None of the values below was calculated or measured; each is a machine-learned estimate of what the named method would yield. Some random noise has been added.

The table lists the estimated r2SCAN bulk-to-interface segregation energy for one Au atom in an interstitial position where LaGa2 meets Si(001) (remark: an idealized interface) as -3.2 eV.
For a single C atom replacing Ge at the junction of W and Ge(110) (remark: an idealized interface), estimated r2SCAN gives the segregation energy (negative when the best interface site is more stable than a site inside the semiconductor) as -0.65 eV.
We report the estimated r2SCAN interface segregation energy (lowest-energy interface site minus semiconductor bulk site) for the Co_i defect at the interface that Si(110) forms with Ti2Cu3 (remark: an idealized interface) as about -2.19 eV.
This section concerns the Be_Si substitutional defect at the Si(001) face beneath a layer of amorphous Sc0.9Al0.1O1.5 (remark: an idealized interface; a learned potential made the glass), whose segregation energy (negative when the best interface site is more stable than a site inside the semiconductor) in estimated r2SCAN is -0.8 eV.
Going by estimated r2SCAN, the bulk-to-interface transfer energy (dopant energy at the best interface site minus that in the semiconductor) for one Cl atom in an interstitial position placed at the amorphous Al2O3-on-Si3Ge(001) interface (remark: an idealized interface; a learned potential made the glass) should be -2.8 eV.
The estimated r2SCAN data give the dopant segregation energy (positive if the dopant prefers the semiconductor interior to every interface site) for the Mg_Si substitutional defect at the plane of contact between Pt and Si(110) (remark: an idealized interface) as -3.5 eV.
Property: energy of segregation (dopant at the optimal interface site minus dopant in the semiconductor); system: a single As atom replacing Si at the interface between NiSi2 and Si(110) (remark: an idealized interface); estimated r2SCAN value: -0.9 eV.
Checked the estimated r2SCAN dopant segregation energy (best interface site relative to the semiconductor interior, negative if the interface is preferred) for the vanadium interstitial at the Ge(001) face beneath a layer of Sb (arsenic type) (remark: an idealized interface) and got about -1.95 eV.
Modelling the Ni interstitial at the buried interface of amorphous Si0.6Ca0.4O1.16N0.29-covered SiGe(001) (remark: an idealized interface; a learned potential made the glass) with estimated r2SCAN, one finds that the best-site segregation energy (interface minus semiconductor interior) is 0.0 eV.
At the estimated r2SCAN level, the segregation energy (final minus initial energy as the dopant leaves the semiconductor interior for the best interface site) for a substitutional In atom at the plane of contact between ScB2 and Si(001) (remark: an idealized interface) is -1.1 eV.
The interface segregation energy (lowest-energy interface site minus semiconductor bulk site) that estimated r2SCAN assigns to C occupying one Ge site at the interface that Ge(110) forms with Ir2Si (remark: an idealized interface) is -0.7 eV.
For an extra Na atom between lattice sites at the interface of Ta2Si on Si(001) (remark: an idealized interface), we find the estimated r2SCAN segregation energy per atom (most stable interface position minus a position inside the semiconductor) to be -0.6 eV.
The table lists the estimated r2SCAN segregation energy (final minus initial energy as the dopant leaves the semiconductor interior for the best interface site) for interstitial Ni at the interface of Si(111) with an overlayer of Yb (fcc) (remark: an idealized interface) as -2.3 eV.
The table lists the estimated r2SCAN bulk-to-interface segregation energy for Na at an interstitial site located at the Ge(001)/Sc3Si5 boundary (remark: an idealized interface) as -1.6 eV.
For a system consisting of the Ta_i defect at an interface site in the YGe/SiGe(001) stack (remark: an idealized interface), the estimated r2SCAN bulk-to-interface segregation energy is about -2.5 eV.
The estimated r2SCAN functional places the segregation energy per dopant atom for the V/Ge(001) heterointerface hosting substitutional Bi on the Ge site (remark: an idealized interface) at about -0.9 eV.
Estimated r2SCAN puts the segregation energy (energy change on moving the dopant from inside the semiconductor to its most stable interface site) for Ca5Ge3 on SiGe(110) with an extra Au atom between lattice sites at the interface (remark: an idealized interface) at -3.1 eV.
